(010)-oriented Mg₅V₃In₂GeO₁₃ surface (space group Pc) by ML-r²SCAN -> ionization potential 3.2 eV
NaCrNb₂O₇ (space group P2₁/c) by ML-HSE -> estimated bandgap 3.7 eV
c-BN (110) with a Ru₂P overlayer by ML-r²SCAN with HSE06 band edges (remark: this method failed a lab check) -> n-type Schottky barrier 3.0 eV
CdMg(PbO3)2 (space group R-3) by ML-r²SCAN+U (remark: without LO-TO splitting) -> highest Γ-point phonon frequency 576 cm-1
AcRu₂O₄F₃ (space group Pc) by ML-HSE06+D3 -> estimated bandgap 1.5 eV
Si–a-Dy₀.₆Hf₀.₄O₁.₄₆N₀.₁₆ interface by ML-r²SCAN with hybrid band edges, after melting in r²SCAN (remark: this method failed a lab check; 4f levels left out) -> CBO (Dy₀.₆Hf₀.₄O₁.₄₆N₀.₁₆ relative to Si) 1.5 eV
Si4P4Pd15Rh5 (space group P3) by ML-r²SCAN -> ωp 2.6 eV
Ni₂ZnGe₃ (space group C222₁) by an ML model of the bands' velocities (r²SCAN, with PBEsol's spin-orbit correction) -> plasma energy ħω_p (r2SCAN) 4.3 eV
Sr₂SnGe₄Se₁₀S₄ (space group Cmce) by ML-r²SCAN -> ΔHf -0.7 eV per atom
B₁₀Si₂O₁₉ (space group Cmce) by ML-r²SCAN -> CBM effective mass 0.8 m0
ZnInAlTe₄ (space group I4̄) by ML-r²SCAN and r²SCAN+rVV10 -> electronic contribution to the dielectric constant 8
rhombohedral LiPb (112̄0)/cubic Li₂Te (110) interface, fit 4 by ML-r²SCAN+rVV10 (remark: this method failed a lab check) -> W_sep 0.5 J m⁻²
(001)-oriented BC₃ON₃ surface (space group Pbca) by ML-r²SCAN -> ionization potential 8.6 eV
LaMg2Mo2P7N6 (space group P63/mmc), P vacancy by ML-r²SCAN with HSE06 band edges (remark: further charges may be stable) -> E(+1/0) - E_VBM 0.5 eV
HfAs12O20 (space group I23) by ML-r²SCAN -> estimated bandgap 3.3 eV
amorphous 63.9HfO₂-33ZrO₂-3.1Ta₂O₅ (mol%) by ML-r²SCAN+rVV10 (remark: a learned potential made the glass) -> formation energy per atom (E_form) -3.7 eV per atom
In₀.₃₁₂₅Al₀.₃₁₂₅Ga₀.₃₇₅N/InGaN (In content 6.25%) heterostructure (substrate: GaN(0001)) by ML-HSE06 with spin–orbit coupling (remark: this method failed a lab check) -> ΔEc (In₀.₀₆₂₅Ga₀.₉₃₇₅N relative to In₀.₃₁₂₅Al₀.₃₁₂₅Ga₀.₃₇₅N) 0.3 eV
GaAs–a-HfO₂ interface by ML-r²SCAN with hybrid band edges (remark: a learned potential made the glass; this method failed a lab check) -> CBO (HfO₂ relative to GaAs) 2.1 eV
ordered Mg₀.₂Cd₀.₈O (space group P3m1), vacant Cd site (Va_Cd), in the growth that favours it most by ML-r²SCAN with HSE06 band edges (remark: further charges may be stable) -> midgap formation energy 3.7 eV
GeSb₄Te₇ (space group P3̄m1), at 300 K by ML-r²SCAN -> lattice thermal conductivity κ_pure of isotopically pure material 1.2 W m⁻¹ K⁻¹
ZrSi₂ (space group Fddd), vacancy-mediated Si self-diffusion, path: the easiest by ML-r²SCAN on a learned potential's paths -> diffusion energy barrier 0.3 eV
Al4In3GaTe8Se4 (space group I212121), (102) surface by ML-r²SCAN -> ionization potential 5.7 eV
Mg₂Pt₃In₂ (space group R3̄m) by ML-r²SCAN -> estimated bandgap 0.0 eV
Sr₅Nb₄O₁₅ (space group P3̄c1), Srᵢ diffusion, ion charge: 2, path: the easiest by ML-r²SCAN on a learned potential's paths -> diffusion energy barrier 0.4 eV
Sn3O2S (space group P-3m1), (10-12) surface by ML-r²SCAN+rVV10 -> ionization potential 4.6 eV
(001)-oriented Fe₃Ta₂O₈ surface (space group I4₁/a) by ML-r²SCAN+U -> ionization potential 5.0 eV
Ba₁₂Sr₅Mg₂Zn₂Ge₁₃ (space group Immm) by ML-r²SCAN -> ωp 1.0 eV
Cu₅Ge₃Ir₂Pd₁₀Pt (space group P4/mmm) by ML-r²SCAN -> modulus of rigidity 58 GPa
Zr3Au on diamond(001) by ML-r²SCAN with HSE06 band edges (remark: this method failed a lab check) -> n-type Schottky barrier 4.0 eV
Sr2Pd3Cu (space group R-3m), (0001) surface by ML-RPBE -> energy of hydrogen adsorption with the revised Perdew–Burke–Ernzerhof (RPBE) functional -0.6 eV
BaNd₂O₄ (space group P3m1) by ML-r²SCAN+rVV10 (remark: 4f levels left out) -> estimated bandgap 3.6 eV
Ge7Nb3N12 (space group P63/mcm) by ML-r²SCAN -> bulk modulus B 111 GPa